Estimates, from a fitted model

For each compound: ML-estimated fundamental gap [eV]; ML-estimated Vickers hardness [GPa]; ML-estimated mean atomic volume [Å³]
Cu3Te1.92Se0.08Br2O6 is 2.12 2.94 17.52
Cs2Ga12Sn3HgSe23 is 2.27 2.69 27.7
Sr2CuCaO4 (P4/mmm) is 1.69 6.2 14.44
HoMgO3 is 5.63 9.0 11.44
AlBaH4N3 is 3.76 4.55 10.98
RbCoTmS3 is 1.57 2.37 24.4
NaTaWO6 is 3.62 6.1 12.65
BaSr2(PS4)2 is 3.64 2.23 24.8